ML-r2SCAN gives AuGa on H-terminated diamond(001) an energy per unit interface area of 0.9 J m⁻².